Q: What does an ML model of a dielectric-dependent hybrid + spin-orbit coupling give for K0.5Na0.5TaO3/Sr0.5Pb0.5TiO3 on CaZrO3(001) (remark: this method failed a lab check)?
A: The hole barrier from the first layer into the second is -1.05 eV.

Task: estimate the ML model of a dielectric-dependent hybrid + spin-orbit coupling result for the Sr0.5Ba0.5HfO3–PbTiO3 heterointerface, (001) orientation, at the in-plane lattice constant of Sr0.5Ca0.5Hf0.25Sn0.75O3 (remark: this method failed a lab check).
Answer: hole barrier from the first layer into the second -1.52 eV

Task: estimate the ML model of a dielectric-dependent hybrid + spin-orbit coupling result for the AgNbO3–BaSnO3 heterointerface, (001) orientation, at the in-plane lattice constant of NaSbO3 (remark: this method failed a lab check).
Answer: hole barrier from the first layer into the second 1.55 eV

Q: What does an ML model of a dielectric-dependent hybrid + spin-orbit coupling give for the Pb0.5Ba0.5HfO3–Ba0.5Pb0.5Zr0.5Ge0.5O3 heterointerface, (001) orientation, at the in-plane lattice constant of LaLuO3 (remark: this method failed a lab check)?
A: The hole barrier from the first layer into the second is 0.11 eV.

Q: What does an ML model of a dielectric-dependent hybrid + spin-orbit coupling give for the La0.5Bi0.5Al0.75Sc0.25O3–BaSn0.5Hf0.5O3 heterointerface, (001) orientation, at the in-plane lattice constant of LaAlO3 (remark: this method failed a lab check)?
A: The hole barrier from the first layer into the second is 0.93 eV.

Task: estimate the ML model of a dielectric-dependent hybrid + spin-orbit coupling result for the β-In0.25Al0.75LuO3–β-Ga1.5In0.5O3 heterointerface, (−201) orientation, at the in-plane lattice constant of β-Ga2O3 (remark: this method failed a lab check).
Answer: hole barrier from the first layer into the second 0.13 eV

Q: What does an ML model of a dielectric-dependent hybrid + spin-orbit coupling give for the BaSnO3–PbHfO3 heterointerface, (001) orientation, at the in-plane lattice constant of BaTiO3 (remark: this method failed a lab check)?
A: The hole barrier from the first layer into the second is -1.35 eV.

Task: estimate the ML model of a dielectric-dependent hybrid + spin-orbit coupling result for the Bi0.5La0.5ScO3–CaHfO3 heterointerface, (001) orientation, at the in-plane lattice constant of KNbO3 (remark: this method failed a lab check).
Answer: hole barrier from the first layer into the second 1.25 eV

Task: estimate the ML model of a dielectric-dependent hybrid + spin-orbit coupling result for the β-Al0.5In0.25Ga1.25O3–β-Al1.5In0.25Ga0.25O3 heterointerface, (010) orientation, at the in-plane lattice constant of β-Ga2O3 (remark: this method failed a lab check).
Answer: hole barrier from the first layer into the second 0.29 eV

Task: estimate the ML model of a dielectric-dependent hybrid + spin-orbit coupling result for the Ba0.5Sr0.5Zr0.5Hf0.5O3–Y0.5La0.5ScO3 heterointerface, (001) orientation, at the in-plane lattice constant of PbHfO3 (remark: this method failed a lab check).
Answer: hole barrier from the first layer into the second -0.50 eV

Task: estimate the ML model of a dielectric-dependent hybrid + spin-orbit coupling result for SrHf0.75Ti0.25O3/Ba0.5Sr0.5Zr0.75Sn0.25O3 on KTa0.75Nb0.25O3(001) (remark: this method failed a lab check).
Answer: hole barrier from the first layer into the second 0.24 eV

Q: What does an ML model of a dielectric-dependent hybrid + spin-orbit coupling give for the Ca0.5Pb0.5Zr0.75Sn0.25O3–NaTaO3 heterointerface, (001) orientation, at the in-plane lattice constant of BaSnO3 (remark: this method failed a lab check)?
A: The hole barrier from the first layer into the second is 0.71 eV.

Q: What does an ML model of a dielectric-dependent hybrid + spin-orbit coupling give for Sr0.5Pb0.5ZrO3/BaTiO3 on BiAl0.25Sc0.75O3(001) (remark: this method failed a lab check)?
A: The hole barrier from the first layer into the second is 0.74 eV.

Q: What does an ML model of a dielectric-dependent hybrid + spin-orbit coupling give for the Ca0.5Pb0.5Zr0.75Sn0.25O3–PbHfO3 heterointerface, (001) orientation, at the in-plane lattice constant of Ba0.5Sr0.5HfO3 (remark: this method failed a lab check)?
A: The hole barrier from the first layer into the second is 0.06 eV.

Task: estimate the ML model of a dielectric-dependent hybrid + spin-orbit coupling result for the β-Al1.25In0.25Ga0.5O3–β-Ga0.75Al1.25O3 heterointerface, (001) orientation, at the in-plane lattice constant of β-AlGaO3 (remark: this method failed a lab check).
Answer: hole barrier from the first layer into the second 0.05 eV

Q: What does an ML model of a dielectric-dependent hybrid + spin-orbit coupling give for the β-Ga1.5In0.5O3–β-Ga1.75Al0.25O3 heterointerface, (010) orientation, at the in-plane lattice constant of β-Ga2O3 (remark: this method failed a lab check)?
A: The hole barrier from the first layer into the second is 0.02 eV.